# Machine-learning estimates

With ML-r2SCAN+rVV10, we obtain for Pnma SrCaSi(100) on P-6m2 MoP(10-11) (remark: this method failed a lab check) an ideal work of separation (W_sep) of 1.92 J m-2.
Calculations on Li₂Ta₉Te₆ [P6̄2m] with ML-r2SCAN+rVV10 yield a predicted electronic band gap of 0.00 eV.